Within ML-r2SCAN shifted to the HSE06 gap + SOC, CsRb3Zn2Pb2 (space group Pm) is found to have a birefringence at long wavelengths of 0.9.
Within ML-r2SCAN+rVV10 shifted to the HSE06 gap, trigonal Cl6Rb2U (space group P-31c) is found to have a birefringence at long wavelengths of 0.012.
Within ML-r2SCAN+rVV10 shifted to the HSE06 gap, BaSrZnAs2 (space group Cmc21) is found to have a birefringence at long wavelengths of 0.06.
triclinic AgCa4F13O2V4 (space group P-1) was studied in ML-r2SCAN+U shifted to the HSE06 gap, where its birefringence at long wavelengths equals 0.10.
C6H8N2NiO4S (space group Cmcm) was studied in ML-r2SCAN+rVV10 shifted to the HSE06 gap, where its birefringence at long wavelengths equals 0.21.
Within ML-r2SCAN+U shifted to the HSE06 gap, trigonal NbO6ScTe (space group P-31c) is found to have a birefringence at long wavelengths of 0.12.
monoclinic B4CuO10Sm2 (space group P2_1/c) was studied in ML-r2SCAN shifted to the HSE06 gap, where its birefringence at long wavelengths equals 0.05.
Within ML-r2SCAN shifted to the HSE06 gap, orthorhombic Hg2S3Sr (space group Cmc2_1) is found to have a birefringence at long wavelengths of 0.05.
monoclinic Ag2SiTe3 (space group Cc) was studied in ML-r2SCAN+rVV10 shifted to the HSE06 gap, where its birefringence at long wavelengths equals 0.19.
Within ML-r2SCAN shifted to the HSE06 gap, Ag2CdSiTe2S2 (space group Cc) is found to have a birefringence at long wavelengths of 0.12.
Within ML-r2SCAN+rVV10 shifted to the HSE06 gap, C2H4Li2Cl2O6Se (space group P21/c) is found to have a birefringence at long wavelengths of 0.07.
triclinic AcHgIO6 (space group P1) was studied in ML-r2SCAN shifted to the HSE06 gap, where its birefringence at long wavelengths equals 0.09.